GaFe10Ge5B3 [Cccm]; ML-DFT (r2SCAN); electrical resistivity at 300 K 74 uOhm cm
Mn3Al [P4/mmm]; ML-DFT (r2SCAN); electrical resistivity at 300 K 30.7 uOhm cm
B6Sb9Pd2Pt3 [Fmmm]; ML-PBEsol with spin–orbit coupling; electrical resistivity at 300 K 53 uOhm cm
Y2ScZn2 [P4/mbm]; ML-DFT (r2SCAN); electrical resistivity at 300 K 109 uOhm cm
Ba5Mn2Fe3Ge2B2 [I41/amd]; ML-PBEsol with spin–orbit coupling; electrical resistivity at 300 K 170 uOhm cm
Ta2Co3Si [P63/mmc]; ML-PBEsol with spin–orbit coupling; electrical resistivity at 300 K 74 uOhm cm
Li2RhIn [F-43m]; ML-DFT (r2SCAN); electrical resistivity at 300 K 9.3 uOhm cm
CaYIr2 [P4332]; ML-DFT (r2SCAN); electrical resistivity at 300 K 16.8 uOhm cm